Surrogate-model predictions

{"formula": "hexagonal SrAgP(101̄0)/rock-salt MgO(100) stack", "xc": "ML-predicted r²SCAN+rVV10", "work of separation (WoS) [J m⁻²]": 0.52}
{"formula": "cubic RbI(110)/tetragonal Ba₂HfS₄(110) stack", "xc": "ML-predicted r²SCAN+rVV10", "work of separation (WoS) [J m⁻²]": 0.34}
{"formula": "hexagonal BaAg₅(112̄1)/hexagonal YGa₂(101̄1) stack", "xc": "ML-predicted r²SCAN+rVV10", "work of separation (WoS) [J m⁻²]": 1.77}
{"formula": "hexagonal MoS₂(0001)/monoclinic La₂Si₂O₇(011) stack", "xc": "ML-predicted r²SCAN+rVV10", "work of separation (WoS) [J m⁻²]": 0.33}
{"formula": "tetragonal Ti₅Se₄(110)/L12 ThRh₃(110) stack", "xc": "ML-predicted r²SCAN+rVV10", "work of separation (WoS) [J m⁻²]": 2.7}
{"formula": "P-3m1 MgCl2(0001) on R-3 BaSnF6(11-20)", "xc": "ML-predicted r²SCAN+rVV10", "work of separation (WoS) [J m⁻²]": 0.19}
{"formula": "CsCl-type PrHg(111)/cubic TiIr₃(111) stack", "xc": "ML-predicted r²SCAN+rVV10", "work of separation (WoS) [J m⁻²]": 3.28}
{"formula": "tetragonal Mo₃B₂(100)/cubic TbHg(110) stack", "xc": "ML-predicted r²SCAN+rVV10", "work of separation (WoS) [J m⁻²]": 3.29}
{"formula": "monoclinic Ga₂O₃(100)/orthorhombic SiS₂(100) stack", "xc": "ML-predicted r²SCAN+rVV10", "work of separation (WoS) [J m⁻²]": 0.2}
{"formula": "cubic YZn(111)/tetragonal PdHg(110) stack", "xc": "ML-predicted r²SCAN+rVV10", "work of separation (WoS) [J m⁻²]": 2.54}
{"formula": "tetragonal NbTe₄(100)/cubic LaP(100) stack", "xc": "ML-predicted r²SCAN+rVV10", "remark": "this method failed a lab check: work of separation", "work of separation (WoS) [J m⁻²]": 0.68}
{"formula": "hcp Os(0001)/cubic TiN(100) stack", "xc": "ML-predicted r²SCAN+rVV10", "work of separation (WoS) [J m⁻²]": 2.58}